SrY2 (Cmcm, no. 63); ML-r2SCAN; ΔHf: 0.10 eV/atom